Machine-learning estimates for possibly hypothetical materials (not first-principles results)

According to ML-r2SCAN+rVV10, LaSiBr(0001) surface (space group P-3m1) has an E_vac − E_F of 4.39 eV. According to ML-r2SCANh, La2O3 (space group Ia-3) has a static relative permittivity of 16.6. At the ML-r2SCAN with HSE06's shift level, a-SiO2–B2O3–P2O5 (81.7 mol% SiO2, 11.2 mol% B2O3, 7.1 mol% P2O5) (remark: a learned potential made the glass; this method failed a lab check) shows a predicted optical band gap (Tauc) of 8.04 eV. At the ML-HSE level, Be9Sc2N8(10-10) surface (space group P63/mmc) (from the bulk band edges) shows a valence band maximum below the vacuum level of 4.96 eV.